formula; theory; remark; ideal work of separation [J/m2]
ZrCoBi(110) grown on TiN(100); ML-r2SCAN+rVV10; this method failed a lab check; 1.74